Machine-learning estimates, not calculations

Q: What does estimated HSE06 give for Si on Ga's site next to Zr on Ga's site in zinc-blende GaAs (remark: shallow levels aren't counted)?
A: The distance of the +2/0 level below the conduction band is 0.02 eV.

Q: What does ML-HSE06 give for the 1NN complex of Cd occupying one C site with one F atom in an interstitial position in 4H-SiC (remark: shallow levels aren't counted)?
A: The CBM-referenced depth of ε(+2/+1) is 2.86 eV.

Task: estimate the ML-HSE06 result for P replacing a Ga atom paired with a F_i interstitial in monoclinic Ga2O3 (remark: shallow levels aren't counted).
Answer: CBM-referenced depth of ε(+1/-1) 0.27 eV

Task: estimate the surrogate HSE06 result for an extra Be atom between lattice sites and one Ca atom in place of a host Si atom on neighbouring sites in ZrSiO4 in I41/amd (remark: shallow levels aren't counted).
Answer: ε(0/-2) measured down from the conduction band edge 0.63 eV

Task: estimate the surrogate HSE06 result for the nitrogen vacancy paired with interstitial cobalt in bulk hexagonal BN (remark: shallow levels aren't counted).
Answer: transition level below conduction band (+1/0) 2.3 eV

Task: estimate the surrogate HSE06 result for the nearest-neighbour configuration of one Cu atom in an interstitial position and interstitial H in rutile TiO2 in P42/mnm (remark: shallow levels aren't counted).
Answer: transition level below conduction band (+3/+2) 1.79 eV

Task: estimate the ML-HSE06 result for a single O interstitial paired with the In-on-W substitution at nearest-neighbour distance in bulk 2H-WS2 (remark: shallow levels aren't counted).
Answer: energy of the -1/-2 transition below the conduction band bottom 0.89 eV

Task: estimate the ML-HSE06 result for a nearest-neighbor pair of an extra, interstitial N atom and Na at an Al site in alpha-Al2O3 in R-3c (remark: shallow levels aren't counted).
Answer: transition level below conduction band (0/-1) 5.55 eV

Task: estimate the estimated HSE06 result for one O atom in an interstitial position immediately neighbouring the Cu interstitial in α-quartz SiO2 (remark: shallow levels aren't counted).
Answer: depth of the 0/-1 level below the CBM 3.84 eV

Task: estimate the estimated HSE06 result for Ge on Sr's site next to a vacancy of Sr in tetragonal SrTiO3 in I4/mcm (remark: shallow levels aren't counted).
Answer: energy of the 0/-2 transition below the conduction band bottom 0.98 eV

Task: estimate the ML-HSE06 result for the 1NN complex of Ag at a site normally held by Zn with one Co atom in an interstitial position in zinc-blende ZnSe in F-43m (remark: shallow levels aren't counted).
Answer: transition level below conduction band (+2/+1) 2.37 eV

Q: What does ML-estimated HSE06 give for the 1NN complex of substitutional Al on the Ge site with Zr occupying one Ge site in α-quartz GeO2 (remark: shallow levels aren't counted)?
A: The depth of the 0/-1 level below the CBM is 3.74 eV.